Learned estimates of DFT results (not calculations)

ML-r²SCAN+rVV10 run on CsRb2Br3 [Immm] finished: estimated least direct gap = 4.82 eV
ML-DFT-PBEsol run on hexagonal SrCu(BO3)F [P-6] finished: estimated least direct gap = 1.13 eV
ML-DFT-HSE06 run on tetragonal Ba2PtPuO6 [P42/m] finished: estimated least direct gap = 2.23 eV
ML-DFT-HSE06 run on Ba2Pb2NaCo3O8 [P2221] finished: estimated least direct gap = 2.29 eV
ML-r²SCAN+rVV10 run on orthorhombic ScMoSbO6 [Cmmm] finished: estimated least direct gap = 0.65 eV
ML-r²SCAN+rVV10 run on S8H6F3N5O2 [P-1] finished: estimated least direct gap = 2.90 eV
ML-DFT-HSE06 run on monoclinic Ba2Mg(PO4)2 [P21/c] finished: estimated least direct gap = 6.88 eV
ML-DFT-HSE06 run on rhombohedral LuY3O6 [R-3] finished: estimated least direct gap = 5.97 eV
ML-DFT-HSE06 run on triclinic B14H10Sr4O6Ni [P-1] finished: estimated least direct gap = 3.02 eV
ML-r²SCAN+rVV10 run on cubic Hf6H11C6SN5O2 [P213] finished: estimated least direct gap = 3.10 eV
ML-HSE06+D3 run on monoclinic SbIn3Se6 [P21/m] finished: estimated least direct gap = 1.43 eV
ML-r²SCAN+U run on monoclinic Mg3ZrO5 [Cm] finished: estimated least direct gap = 4.43 eV
ML-DFT-HSE06 run on CsZnScS3 [Cmcm] finished: estimated least direct gap = 3.26 eV
ML-DFT-HSE06 run on orthorhombic AgScSnTeSe2 [Cmcm] finished: estimated least direct gap = 1.36 eV
ML-r²SCAN+rVV10 run on KCuVS4 [P42/mnm] finished: estimated least direct gap = 0.54 eV
ML-r²SCAN+U run on monoclinic NdHf3Mn3Co9O20 [P21] (remark: 4f levels left out) finished: estimated least direct gap = 1.86 eV
ML-DFT-HSE06 run on hexagonal Na6AlCd4ReO12 [P63mc] finished: estimated least direct gap = 2.62 eV
ML-DFT-HSE06 run on rhombohedral PbCoMgF6 [R3] finished: estimated least direct gap = 5.29 eV
ML-DFT-HSE06 run on Ni2Ga2O5 [P21/m] finished: estimated least direct gap = 3.39 eV
ML-DFT-r2SCAN run on tetragonal LiAlBHO4 [I-4] finished: estimated least direct gap = 6.94 eV
ML-DFT-r2SCAN run on trigonal Ba2SrCd3Ag3F15 [P31m] finished: estimated least direct gap = 2.28 eV
ML-r²SCAN+rVV10 run on Ga2S3 [P-3m1] finished: estimated least direct gap = 1.31 eV
ML-r²SCAN+rVV10 run on CoVF8 [C2/m] finished: estimated least direct gap = 1.62 eV
ML-DFT-HSE06 run on monoclinic AuPF2S2 [P21/c] finished: estimated least direct gap = 3.20 eV
ML-DFT-r2SCAN run on tetragonal NaBa4Fe2B8O18Br3 [P42nm] finished: estimated least direct gap = 1.84 eV
ML-DFT-HSE06 run on NdBiOS2 [P4/nmm] (remark: 4f levels left out) finished: estimated least direct gap = 1.27 eV
ML-DFT-r2SCAN run on orthorhombic Ag2CdF4 [Pbam] finished: estimated least direct gap = 1.11 eV
ML-DFT-HSE06 run on orthorhombic SnGe2Se3 [Pnma] finished: estimated least direct gap = 1.33 eV
ML-r²SCAN+rVV10 run on triclinic C8H9ClOS [P-1] finished: estimated least direct gap = 3.57 eV
ML-r²SCAN+U run on TiPO4 [P1] finished: estimated least direct gap = 1.46 eV
ML-DFT-HSE06 run on trigonal Fr2GeF6 [P-3m1] finished: estimated least direct gap = 8.33 eV
ML-DFT-HSE06 run on TlSnCl3 [R-3] finished: estimated least direct gap = 4.12 eV